Values estimated by a neural network for possibly hypothetical materials:

[ML-r2SCAN+rVV10] amorphous B58Y26Si11Zn5 oxide (remark: a learned potential made the glass): mass per unit volume = 3.32 g/cm^3
[ML-r2SCAN+rVV10] amorphous Fe54Sr31Na10Mg5 oxide (remark: a learned potential made the glass): mass per unit volume = 4.52 g/cm^3
[ML-r2SCAN meta-GGA] amorphous TiZnB (atomic ratio Ti:Zn:B = 55:15:30) (remark: a learned potential made the glass): mass per unit volume = 4.92 g/cm^3
[ML-r2SCAN+rVV10] amorphous GeSiSe (atomic ratio Ge:Si:Se = 32:28:40) (remark: a learned potential made the glass): mass per unit volume = 4.04 g/cm^3
[ML-r2SCAN+rVV10] amorphous La89Sn11 oxynitride with 50% N (remark: a learned potential made the glass): mass per unit volume = 6.12 g/cm^3
[ML-r2SCAN meta-GGA] amorphous WTi (atomic ratio W:Ti = 65:35) (remark: a learned potential made the glass): mass per unit volume = 13.87 g/cm^3
[ML-r2SCAN meta-GGA] amorphous NiW (atomic ratio Ni:W = 51:49) (remark: a learned potential made the glass): mass per unit volume = 15.08 g/cm^3
[ML-r2SCAN+rVV10] amorphous Ba–Hf–Zr–O–N (15.7 at.% Ba, 15.7 at.% Hf, 9.9 at.% Zr, 41.6 at.% O and 17 at.% N) (remark: a learned potential made the glass): mass per unit volume = 6.69 g/cm^3
[ML-r2SCAN+rVV10] amorphous Hf38Zr27Al26Ni9 oxide (remark: a learned potential made the glass): mass per unit volume = 6.76 g/cm^3
[ML-r2SCAN+rVV10] amorphous Si–La–Al–O–N (20.5 at.% Si, 19.2 at.% La, 3 at.% Al, 23.5 at.% O and 33.8 at.% N) (remark: a learned potential made the glass): mass per unit volume = 4.86 g/cm^3
[ML-r2SCAN+rVV10] amorphous Al–Hf–Si–O–N (14 at.% Al, 12.5 at.% Hf, 11.4 at.% Si, 49.1 at.% O and 13.1 at.% N) (remark: a learned potential made the glass): mass per unit volume = 5.42 g/cm^3
[ML-r2SCAN+rVV10] amorphous In–Sn–Al–O (21.1 at.% In, 12 at.% Sn, 4.5 at.% Al and 62.4 at.% O) (remark: a learned potential made the glass): mass per unit volume = 6.45 g/cm^3
[ML-r2SCAN+rVV10] amorphous AlTeSe (atomic ratio Al:Te:Se = 30:9:61) (remark: a learned potential made the glass): mass per unit volume = 4.15 g/cm^3
[ML-r2SCAN+rVV10] amorphous S55Ta23Ba22 oxide (remark: a learned potential made the glass): mass per unit volume = 4.50 g/cm^3
[ML-r2SCAN+rVV10] amorphous Zn74La22Zr4 oxynitride with 32% N (remark: a learned potential made the glass): mass per unit volume = 5.78 g/cm^3
[ML-r2SCAN+rVV10] amorphous Si–Sc–Al–B–O (12 at.% Si, 10.9 at.% Sc, 9.8 at.% Al, 4.9 at.% B and 62.4 at.% O) (remark: a learned potential made the glass): mass per unit volume = 2.87 g/cm^3